# Values estimated by a neural network (not simulated directly)

1. TiIn4PtO10 [Pc]: ML-r²SCAN electron effective mass m_n* (density of states) 0.58 m_e